Q: What does ML-r2SCAN with HSE06 band edges give for the point defect Re(W) in O4 Rb2 W1 (space group C2/m) (remark: further charges may be stable)?
A: The transition level above valence band (+1/0) is 3.9 eV.

Task: estimate the ML-HSE06 hybrid DFT result for the point defect O(P) in Ag1 Ga2 P1 Se2 (space group I-4m2) (remark: further charges may be stable).
Answer: transition level above valence band (+1/0) 0.9 eV

Task: estimate the ML-DD-RSH-CAM result for the point defect V(S) in Hf1 S5 Tb2 (space group Pnma) (remark: further charges may be stable; 4f levels left out).
Answer: transition level above valence band (+1/0) 2.0 eV

Q: What does ML-DD-RSH-CAM give for S vacancy in KZn4AsS4 (space group P21) (remark: further charges may be stable)?
A: The transition level above valence band (+1/0) is 1.6 eV.

Q: What does ML-HSE06 hybrid DFT give for the point defect Ge(As) in As2 Ge1 Zn1 (space group I-42d) (remark: further charges may be stable)?
A: The transition level above valence band (+1/0) is 0.0 eV.

Q: What does ML-r2SCAN with HSE06 band edges give for the point defect Ni(Fr) in Fr2 Ge1 O4 Sr1 (space group I-42m) (remark: further charges may be stable)?
A: The transition level above valence band (+1/0) is 2.3 eV.

Q: What does ML-r2SCAN with HSE06 band edges give for Mn on Mg's site in Ba2MgSi2O7 (space group P-421m) (remark: further charges may be stable)?
A: The transition level above valence band (+1/0) is 2.4 eV.

Q: What does ML-HSE06 hybrid DFT give for the point defect H(i) in Hg2 Mg1 S3 (space group Cmc2_1) (remark: further charges may be stable)?
A: The transition level above valence band (+1/0) is 1.7 eV.

Q: What does ML-HSE06 hybrid DFT give for the point defect P(Si) in Bi2 O7 Si2 (space group C2/m) (remark: further charges may be stable)?
A: The transition level above valence band (+1/0) is 3.0 eV.

Q: What does ML-r2SCAN with HSE06 band edges give for the point defect W(Nb) in Ba2 Ga1 Nb1 O6 (space group Fm-3m) (remark: further charges may be stable)?
A: The transition level above valence band (+1/0) is 3.8 eV.

Q: What does ML-r2SCAN with HSE06 band edges give for the point defect F(i) in As1 F18 Li3 V2 (space group P4_32_12) (remark: further charges may be stable)?
A: The transition level above valence band (+1/0) is 1.7 eV.

Q: What does ML-r2SCAN with HSE06 band edges give for the point defect F(i) in Al1 Ba1 F5 (space group C2/c) (remark: further charges may be stable)?
A: The transition level above valence band (+1/0) is 0.9 eV.

Task: estimate the ML-HSE06 hybrid DFT result for Fe on In's site in BiInS3 (space group Pnma) (remark: further charges may be stable).
Answer: transition level above valence band (+1/0) 0.0 eV

Task: estimate the ML-r2SCAN with HSE06 band edges result for the point defect O(i) in Fe1 Ge1 H1 O4 (space group Cc) (remark: further charges may be stable).
Answer: transition level above valence band (+1/0) 1.4 eV

Q: What does ML-r2SCAN+rVV10 with HSE06 band edges give for the point defect Ta(Nb) in Ir1 Nb1 Se4 (space group Pmn2_1) (remark: further charges may be stable)?
A: The transition level above valence band (+1/0) is 0.1 eV.

Task: estimate the ML-r2SCAN with HSE06 band edges result for the point defect Zn(i) in Be7 Cd8 O16 Zn1 (space group I-4) (remark: further charges may be stable).
Answer: transition level above valence band (+1/0) 2.8 eV

Q: What does ML-DD-RSH-CAM give for interstitial O in HgHfO3 (space group P-1) (remark: further charges may be stable)?
A: The transition level above valence band (+1/0) is 1.5 eV.

Q: What does ML-HSE06 hybrid DFT give for O on N's site in Ca3VN3 (space group Cmcm) (remark: further charges may be stable)?
A: The transition level above valence band (+1/0) is 1.3 eV.

Q: What does ML-DD-RSH-CAM give for O on P's site in SiP2 (space group Pbam) (remark: further charges may be stable)?
A: The transition level above valence band (+1/0) is 1.0 eV.

Q: What does ML-r2SCAN with HSE06 band edges give for the point defect Zr(La) in double perovskite La2ZnPtO6 (remark: further charges may be stable)?
A: The transition level above valence band (+1/0) is 2.4 eV.

Q: What does ML-HSE06 hybrid DFT give for the point defect Se(P) in As3 Ca2 P1 Sn2 (space group C2) (remark: further charges may be stable)?
A: The transition level above valence band (+1/0) is 1.1 eV.

Task: estimate the ML-r2SCAN+rVV10 with HSE06 band edges result for the point defect Mn(Ca) in Ba2 Bi2 Ca1 (space group Cmc2_1) (remark: further charges may be stable).
Answer: transition level above valence band (+1/0) 0.0 eV

Task: estimate the ML-r2SCAN with HSE06 band edges result for the point defect C(O) in C9H6OS (space group Pc) (remark: further charges may be stable).
Answer: transition level above valence band (+1/0) 0.5 eV

Task: estimate the ML-HSE06 hybrid DFT result for In at the Tb position in Tb2SnSe4 (space group P2/m) (remark: further charges may be stable; 4f levels left out).
Answer: transition level above valence band (+1/0) 0.0 eV

Q: What does ML-HSE06 hybrid DFT give for Pd on Si's site in Si (space group Fd-3m) (remark: further charges may be stable)?
A: The transition level above valence band (+1/0) is 0.3 eV.

Q: What does ML-r2SCAN with HSE06 band edges give for the point defect V(O) in As2 Ba1 O8 Sn1 (space group P-3) (remark: further charges may be stable)?
A: The transition level above valence band (+1/0) is 1.7 eV.

Task: estimate the ML-r2SCAN+rVV10 with HSE06 band edges result for the point defect C(Na) in Cl7 Na1 Pb3 (space group Cmcm) (remark: further charges may be stable).
Answer: transition level above valence band (+1/0) 2.3 eV

Q: What does ML-r2SCAN with HSE06 band edges give for Rh vacancy in SnRh2Ge4S6 (space group Pbca) (remark: further charges may be stable)?
A: The transition level above valence band (+1/0) is 0.5 eV.

Q: What does ML-r2SCAN with HSE06 band edges give for the point defect Ba(K) in H4 K2 Mg1 (space group I4/mmm) (remark: further charges may be stable)?
A: The transition level above valence band (+1/0) is 4.3 eV.

Task: estimate the ML-r2SCAN with HSE06 band edges result for Nb on Zr's site in Ag2Zr(SeO3)2F2 (space group Cmce) (remark: further charges may be stable).
Answer: transition level above valence band (+1/0) 2.0 eV

Task: estimate the ML-HSE06 hybrid DFT result for the point defect Si(Ga) in Ag1 Ga1 Mg2 Te4 (space group I-42m) (remark: further charges may be stable).
Answer: transition level above valence band (+1/0) 1.7 eV

Task: estimate the ML-r2SCAN with HSE06 band edges result for the point defect Al(B) in B14 Ca1 Mg1 (space group Imma) (remark: further charges may be stable).
Answer: transition level above valence band (+1/0) 0.4 eV